Estimates from a network trained on simulations for materials that may not exist.

Q: What does ML-r2SCAN+rVV10 give for a Vac_Te⁰ center in Ac6S2SeTe6 [Cmmm] (Te-rich)?
A: The defect formation energy is 3.72 eV.

Task: estimate the ML-r2SCAN+rVV10 result for amorphous hafnium silicon tantalum aluminum oxide (Si/(Hf+Si+Ta+Al) = 0.28, Ta/(Hf+Si+Ta+Al) = 0.19, Al/(Hf+Si+Ta+Al) = 0.18) (remark: a learned potential made the glass).
Answer: Young's modulus 102 GPa

Q: What does ML-r²SCAN give for Ag4AsMg5 [P4/mmm]?
A: The plasma frequency is 6.36 eV.

Task: estimate the ML-r2SCAN with HSE06 band edges result for a Si_P center in cubic trimagnesium diphosphide (at the chemical potential limit most favorable to the defect) (remark: further charges may be stable).
Answer: formation energy with Fermi level in mid gap 1.47 eV